Machine-learning estimates, not calculations

[estimated r2SCAN+rVV10] Pa-3 PdSb2(100) on P6/mmm LaZn5(0001): work of separation = 1.77 J/m²